Estimates, from a fitted model

For each compound: ML-estimated band gap E_g [eV]; ML-estimated bulk modulus B [gigapascals]; ML-estimated energy of formation [eV/atom]; ML-estimated thermal conductivity [W/(m K)]; ML-estimated static permittivity
MgHg2CdTe3.76O0.24 [I-42m]: 0.77 40 -0.46 0.63 15
BaSrSiTe4: 1.74 24 -1.2 0.66 12
GdFe2BO6: 2.22 170 -2.5 4.82 19
Bi1.64Sb0.36Te2S: 0.26 41 -0.21 0.76 100
Mg3PN: 1.61 90 -0.9 6.7 20
Ge0.92Mn0.08Te [R3m, No. 160]: 0.71 37 -0.22 1.46 80
SrZrSe3: 1.23 61 -1.8 0.94 42
Mn0.5Cd0.5Sb2F12: 4.34 22 -2.4 1.58 4.9